Machine-learning estimates, not calculations

Q: What does ML-estimated HSE06 give for Te on O's site next to interstitial N in monoclinic HfO2 (P21/c)?
A: The binding energy (positive if they attract) (Te_O(+6) + N_i(+2) → Te_O–N_i(+8)) is -1.69 eV.

Q: What does ML-HSE06 give for cobalt in an interstitial position paired with a gallium substitutional on silicon (Coᵢ–Ga_{Si}) in 4H-carborundum?
A: The binding energy (positive if they attract) (Ga_Si(-1) + Co_i(+2) → Ga_Si–Co_i(+1)) is 1.32 eV.

Q: What does ML-estimated HSE06 give for Fe on Si's site next to Lu on Si's site in beta-Si3N4 (P63/m)?
A: The binding energy (positive if they attract) (Fe_Si(-2) + Lu_Si(-1) → Fe_Si–Lu_Si(-3)) is -0.95 eV.

Q: What does ML-predicted HSE06 give for fluorine in an interstitial position paired with an arsenic substitutional on nitrogen (Fᵢ–As_{N}) in wurtzite gallium(III) nitride (P6₃mc)?
A: The binding energy (positive if they attract) (As_N(0) + F_i(-1) → As_N–F_i(-1)) is 0.16 eV.

Q: What does ML-HSE06 give for a hafnium substitutional on gallium paired with a hafnium substitutional on gallium (Hf_{Ga}–Hf_{Ga}) in zinc blende gallium(III) antimonide?
A: The binding energy (positive if they attract) (Hf_Ga(+1) + Hf_Ga(+1) → Hf_Ga–Hf_Ga(+2)) is -0.18 eV.

Task: estimate the surrogate HSE06 result for a fluorine substitutional on oxygen paired with a silver substitutional on zinc (F_{O}–Ag_{Zn}) in indium gallium zinc oxide (P2/m) (alloy with ordered site occupancy).
Answer: binding energy (positive if they attract) (Fermi level at mid-gap) 0.69 eV

Q: What does ML-predicted HSE06 give for a sodium substitutional on boron paired with a beryllium substitutional on boron (Na_{B}–Be_{B}) in boron nitride (F4̄3m)?
A: The binding energy (positive if they attract) (Be_B(-1) + Na_B(+1) → Be_B–Na_B(0)) is 1.04 eV.

Q: What does ML-HSE06 give for a carbon substitutional on sulfur paired with a silver substitutional on zinc (C_{S}–Ag_{Zn}) in cubic zinc(II) sulfide?
A: The binding energy (positive if they attract) (between neutral defects) is 0.95 eV.

Task: estimate the surrogate HSE06 result for carbon in an interstitial position paired with a single vacancy (Cᵢ–V_{Si}) in diamond cubic elemental silicon.
Answer: binding energy (positive if they attract) (Fermi level at the conduction band's bottom) 2.72 eV

Q: What does estimated HSE06 give for Li on Al's site next to interstitial O in α-Al2O3 (R-3c)?
A: The binding energy (positive if they attract) (between neutral defects) is 2.15 eV.

Q: What does surrogate HSE06 give for Fe on Sc's site next to interstitial Sc in cubic Sc2O3 (Ia-3)?
A: The binding energy (positive if they attract) (Fermi level at mid-gap) is 1.68 eV.

Q: What does surrogate HSE06 give for the complex formed by Ce-site Fe and the Co interstitial in fluorite CeO2?
A: The binding energy (positive if they attract) (Fe_Ce(-2) + Co_i(+1) → Fe_Ce–Co_i(-1)) is 1.51 eV.

Task: estimate the surrogate HSE06 result for an yttrium substitutional on germanium paired with a beryllium substitutional on germanium (Y_{Ge}–Be_{Ge}) in tetragonal germanium oxide.
Answer: binding energy (positive if they attract) (between neutral defects) 1.73 eV

Task: estimate the estimated HSE06 result for hydrogen in an interstitial position paired with an indium substitutional on yttrium (Hᵢ–In_{Y}) in C-type yttrium(III) oxide.
Answer: binding energy (positive if they attract) (In_Y(-1) + H_i(-1) → In_Y–H_i(-2)) -0.13 eV

Q: What does ML-estimated HSE06 give for iron in an interstitial position paired with chromium in an interstitial position (Feᵢ–Crᵢ) in m-zirconium oxide?
A: The binding energy (positive if they attract) (Cr_i(+1) + Fe_i(0) → Cr_i–Fe_i(+1)) is 0.43 eV.

Task: estimate the surrogate HSE06 result for Ag on Cd's site next to K on Cd's site in zinc-blende CdTe (F-43m).
Answer: binding energy (positive if they attract) (Fermi level at mid-gap) -0.24 eV

Q: What does estimated HSE06 give for Pt on Ge's site next to a vacancy of Ge in diamond-cubic Ge (Fd-3m)?
A: The binding energy (positive if they attract) (Pt_Ge(0) + v_Ge(-2) → Pt_Ge–v_Ge(-2)) is 2.15 eV.

Q: What does ML-estimated HSE06 give for a chlorine substitutional on oxygen paired with a beryllium substitutional on magnesium (Cl_{O}–Be_{Mg}) in B1 magnesia?
A: The binding energy (positive if they attract) (Be_Mg(-1) + Cl_O(+1) + e⁻ → Be_Mg–Cl_O(-1)) is 1.75 eV.

Task: estimate the surrogate HSE06 result for a sodium substitutional on tin paired with a carbon substitutional on tin (Na_{Sn}–C_{Sn}) in rutile stannic oxide.
Answer: binding energy (positive if they attract) (between neutral defects) 2.03 eV

Q: What does surrogate HSE06 give for an indium vacancy paired with a boron substitutional on indium (V_{In}–B_{In}) in cubic indium(III) phosphide (F4̄3m)?
A: The binding energy (positive if they attract) (between neutral defects) is 0.16 eV.

Task: estimate the ML-predicted HSE06 result for Ag on Zn's site next to C on O's site in wurtzite ZnO (P63mc).
Answer: binding energy (positive if they attract) (Ag_Zn(0) + C_O(+1) → Ag_Zn–C_O(+1)) 2.14 eV

Task: estimate the estimated HSE06 result for a tin substitutional on aluminum paired with an arsenic substitutional on nitrogen (Sn_{Al}–As_{N}) in 2H-aluminium nitride.
Answer: binding energy (positive if they attract) (As_N(0) + Sn_Al(+1) → As_N–Sn_Al(+1)) 0.24 eV

Q: What does ML-predicted HSE06 give for Li on La's site next to Nb on La's site in rhombohedral LaAlO3 (R-3c)?
A: The binding energy (positive if they attract) (Fermi level at mid-gap) is 0.85 eV.

Q: What does ML-estimated HSE06 give for potassium in an interstitial position paired with a molybdenum vacancy (Kᵢ–V_{Mo}) in 2H-molybdenum(IV) sulfide?
A: The binding energy (positive if they attract) (v_Mo(-1) + K_i(+1) → v_Mo–K_i(0)) is 0.96 eV.